Machine-learning estimates, not calculations

Task: estimate the ML-predicted r²SCAN+rVV10 result for polar orthorhombic ZrO₂(100) grown on RbI(110).
Answer: work of separation 0.4 J/m²

Q: What does ML-predicted r²SCAN+rVV10 give for SrMg(110) grown on Pt(111)?
A: The work of separation is 3.5 J/m².